## rhombohedral YNiZn₄Ge₂ (R3̄m), (0001) facet
ML-r2SCAN meta-GGA results
work function Φ: 4.05 eV

## rhombohedral CrSnO₂ (R3̄m), (0001) facet
ML-r2SCAN meta-GGA results
work function Φ: 3.78 eV

## tetragonal Er₂MgGe₂ (P4/mbm), (210) facet
ML-r2SCAN meta-GGA results
work function Φ: 3.79 eV

## SrPd2Sn2 (C2/m), (20-1) surface
ML-r2SCAN+rVV10 results
work function Φ: 2.86 eV

## tetragonal Nb₂ZnIn (I4/mmm), (103) facet
ML-r2SCAN meta-GGA results
work function Φ: 4.18 eV

## cubic Tm₆Zn₂₃ (Fm3̄m), (210) facet
ML-r2SCAN meta-GGA results
work function Φ: 3.89 eV

## orthorhombic Hf₃NbN₂ (Cmcm), (001) facet
ML-r2SCAN meta-GGA results
work function Φ: 3.71 eV

## monoclinic Ag₂Zn₅Ga₄ (C2/m), (201̄) facet
ML-r2SCAN meta-GGA results
work function Φ: 4.28 eV